Estimates, from a fitted model

# ML-estimated lattice constant a [Å]; ML-estimated average atomic volume [Å³]; ML-estimated melting point [K]
Sr₃HoRh₂O₉ (space group P6₃/mmc, no. 194) | 5.803 13.3 1800
BaGaHC (space group P3m1, no. 156) | 3.991 17.3 1100
Pr₅B₆Ni₁₉ (space group P6/mmm, no. 191) | 4.902 12.8 1600
SrPr2Cu2O6 (space group I4/mmm) | 3.928 13.2 1800
Sr₆MnN₅ (space group P6₃/mcm, no. 193) | 8.15 21 1500
RhCu3Se4 (space group P-43m) | 5.700 20 1100
GdPdSc (space group P-62m) | 7.79 23 1400
ZnSm2O4 (space group Fd-3m) | 8.26 14.7 2100